Estimates, from a fitted model

ML-estimated static dielectric constant:
Sm2NiO4, 24.3
Ba3Tb2O5Br2 [I4/mmm], 16.1
Cs3NaBr7In, 6.8
Ag3CaHN2O8, 9.0
Li2TiCdO4 [Fm-3m], 19.4
Hf0.86Ti0.14PbO3, 111
Pb3CoNb2O9, 62
Sr5Ta2.64Nb1.36O15, 33.8
Zr0.92Ti0.08PbO3, 114
CaF6Mn, 5.4
Tm0.9Mn1.1O3, 16.1
YSnSbO6, 11.9
PbSn0.4Ti0.6O3 [P4mm], 713
Gd2InMoI7, 10.5
Ca0.55Sr0.45MnO3, 37.0
SrBrI [Pnma], 9.1